Compound; Symmetry; Method; Remark; Result
NiB–c-BN (110) interface; -; ML-DFT (r2SCAN); -; γ_int 3.70 J/m²
NbNi₂Cu₂; Cmcm; ML-DFT (r2SCAN); -; estimated energy gap 0.00 eV
melt-quenched amorphous K₂O-TiO₂-ZnO (molar ratio 41.8:49.6:8.5); -; ML-r2SCAN+rVV10; a learned potential made the glass; mass density 3.19 g cm⁻³
Ti8Tl6VRh9; P-4m2; ML-DFT (r2SCAN); -; estimated energy gap 0.00 eV
melt-quenched amorphous SiO₂-GeO₂-Nb₂O₅ (molar ratio 72.3:23:4.7); -; ML-r2SCAN+rVV10; a learned potential made the glass; mass density 2.70 g cm⁻³
Ta₅Ge₃ (110) grown on Cu (110), fit 4; -; ML-r2SCAN+rVV10; this method failed a lab check; work of separation 3.98 J/m²
melt-quenched amorphous La₀.₈₈P₀.₁₂O₀.₈₁N₀.₅₄; -; ML-r2SCAN with HSE06's shift; "a learned potential made the glass; this method failed a lab check"; estimated Tauc optical gap 2.97 eV
ScHf₅N₅ (131) surface; C2/m; an ML model of the study of adsorption in HSE06+D4 (starting from r2SCAN's structures); -; CO adsorption energy (HSE06+D4) -3.31 eV
Ge₀.₉₃₇₅Si₀.₀₆₂₅/Si interface, pseudomorphic on Ge(110); -; ML-HSE06 with spin–orbit coupling; this method failed a lab check; VBO (Si₀.₀₆₂₅Ge₀.₉₃₇₅ relative to Si) 0.53 eV
Li (110)/MoSi₂ (001) (molybdenum disilicide type) stack; -; ML-r2SCAN+rVV10; this method failed a lab check; work of separation 2.32 J/m²
In (101)/Na₂O (110) (antifluorite type) stack; -; ML-r2SCAN+rVV10; this method failed a lab check; work of separation 0.96 J/m²
Fr₂Ni₂(SeO₄)₃; P2₁3; ML-hybrid DFT (HSE06); without LO-TO splitting; highest Γ-point phonon frequency 931 1/cm
Na₃In(PO₄)₂ (11-2) surface; C2/m; ML-DFT (r2SCAN); -; ionisation energy 6.34 eV
LaGa3Si4Ir3; P4/nbm; ML-DFT (r2SCAN); -; estimated energy gap 0.00 eV
Cd₂MgUO₆ (110) surface; Fm-3m; ML-RPBE; -; ΔE_CO* (RPBE) -0.33 eV
Ra2La2Cu2Ti2O11; P4/mmm; ML-DFT (r2SCAN); -; rigidity modulus 78 GPa